Neural-network predictions for possibly hypothetical materials (not simulated directly)

formula	theory	remark	electron barrier [eV]
GaN/a-NbTaO5 interface	ML-r2SCAN with hybrid band edges	a learned potential made the glass; this method failed a lab check	0.89
amorphous LaTaO4 on monolayer WS2	ML-r2SCAN with hybrid band edges	a learned potential made the glass; this method failed a lab check	2.28
SiGe3/a-Zr0.7La0.3O1.85 interface	ML-r2SCAN with hybrid band edges	a learned potential made the glass; this method failed a lab check	2.13
GaSb/a-AlScO3 interface	ML-r2SCAN with hybrid band edges	a learned potential made the glass; this method failed a lab check	2.45
amorphous HfO2 on InSb	ML-r2SCAN with hybrid band edges	a learned potential made the glass; this method failed a lab check	3.24
Si3Ge/a-Be0.9In0.1O1.05 interface	ML-r2SCAN with hybrid band edges	a learned potential made the glass; this method failed a lab check	1.79
Ge/a-Ba0.8Zr0.2O1.2 interface	ML-r2SCAN with hybrid band edges	a learned potential made the glass; this method failed a lab check	2.01
amorphous Sc1O1.29N0.14 on Si3Ge	ML-r2SCAN with hybrid band edges	a learned potential made the glass; this method failed a lab check	1.69
GaN/a-AlO0.91N0.39 interface	ML-r2SCAN with hybrid band edges	a learned potential made the glass; this method failed a lab check	1.99
amorphous Sn0.6Hf0.4O1.45N0.36 on GaN	ML-r2SCAN with hybrid band edges	a learned potential made the glass; this method failed a lab check	-0.27
4H-SiC/a-Si0.6Al0.4O1.54N0.17 interface	ML-r2SCAN with hybrid band edges	a learned potential made the glass; this method failed a lab check	2.03
GaN/a-B0.9Nb0.1O1.6 interface	ML-r2SCAN with hybrid band edges	a learned potential made the glass; this method failed a lab check	2.73
4H-SiC/a-La0.6P0.4O1.16N0.5 interface	ML-r2SCAN with hybrid band edges	a learned potential made the glass; this method failed a lab check	1.36
4H-SiC/a-Mg0.9Er0.1O1.05 interface	ML-r2SCAN with hybrid band edges	a learned potential made the glass; this method failed a lab check; 4f levels left out	-0.18
amorphous Hf0.8Ga0.2O1.9 on Si	ML-r2SCAN with hybrid band edges	a learned potential made the glass; this method failed a lab check	1.33
4H-SiC/a-Ta0.7Ho0.3O2.2 interface	ML-r2SCAN with hybrid band edges	a learned potential made the glass; this method failed a lab check; 4f levels left out	0.32